Source of all values: a machine-learned model estimating the named method's output, not calculations or measurements. Some random noise has been added.

The attachment energy (one extra neutral interstitial joining a neutral cluster, positive if bound) that surrogate HSE06 assigns to a vacancy with three Te on neighbouring lattice sites in germanium after capturing interstitial Ag is about 2.3 eV.
Surrogate HSE06 binding energy for the nearest-neighbour pair of C at an interstitial site and substitutional Pt on the Ga site in Ga2O3 (remark: all defects neutral): 0.9 eV.
At the surrogate HSE06 level, the binding energy (neutral pair relative to its separate neutral parts, positive if bound) for Sc occupying one Si site with a vacancy on the Si sublattice as its nearest neighbour in 4H-SiC is 2.8 eV.
Within the surrogate r2SCAN approximation, the interfacial work of separation for the NiAl(110)/HfN(001) (rock salt structure) interface after the addition of Ti at 1/4 monolayer coverage (remark: not checked against measurements) takes the value 2.2 J/m2.
The surrogate HSE06 data give the neutral-pair binding energy for MgO containing Bi on the O sublattice and the In_Mg substitutional defect as nearest neighbours as 4.80 eV.
The bulk-to-interface transfer energy (dopant energy at the best interface site minus that in the semiconductor) that surrogate r2SCAN assigns to interstitial vanadium at the interface between C49-TiSi2 and SiGe(110) (remark: an idealized interface) is about -2.7 eV.
